Approximate values: calculated results with some random noise added.

What does approximate r2SCAN with HSE06 band edges give for the Ec − EF at the interface of the Cr/GaN(000-1) interface (remark: this method failed its lab check)? 0.49 eV.
For the AlxGa1−xN (x = 0.8125)/InxAl1−xN (x = 0.0625) heterojunction on AlN(0001), the approximate HSE06 + spin-orbit coupling Ec(In0.0625Al0.9375N) - Ec(Al0.8125Ga0.1875N) is about -0.04 eV.
[approximate DFT (r2SCAN)] The dopant segregation energy (interface minus Ge bulk) for GaAs on Ge(110) with C incorporated on Ge sites at the interface (0.73×10¹⁴ cm⁻²) is about -0.3 eV.
The table lists the approximate r2SCAN with HSE06 band edges Ec − EF at the interface for the AuSb2/Si(110) interface (remark: this method failed its lab check) as about 0.87 eV.
For migration of the vanadium interstitial in 3C-SiC (#216, charge state +2, unpaired electrons: 3) (remark: If the spin changes on the way, to 1 unpaired electrons, the barrier in r2SCAN could be as low as 2.49 eV; If the spin changes on the way, to 1 unpaired electrons, the barrier in HSE06 could be as low as 2.58 eV), approximate DFT (r2SCAN) gives the migration barrier in all three dimensions as 3.0 eV.
The value we adopt for the approximate HSE06 + spin-orbit coupling segregation energy relative to the bulk of P substituting for Si in plane 3 (site 4, 4 Si neighbors) at the a-Ti0.50Si0.50/Si interface, sample 14 is about -0.8 eV.
If you need the dopant energy at the interface relative to that in bulk Si0.75Ge0.25 for Be in place of Ge or Si at the interface of Si0.75Ge0.25 on Si(110) (1.19×10¹⁴ per cm²) (remark: the alloy is an ordered stand-in), approximate hybrid DFT (HSE06) gives 0.07 eV.
This section concerns Pb substituting for Ge or Si at the Ge/Si(110) heterointerface (1.59×10¹⁴ cm⁻²), whose partition energy ΔE_part (in Ge relative to in Si) in approximate hybrid DFT (HSE06) is 0.08 eV.
For V_W–Mo_W in 2H-WSe2 (#194) (remark: at or just beyond a band edge in HSE06), the approximate hybrid DFT (HSE06) (1+/0) charge transition level above the VBM is about 0.0 eV.
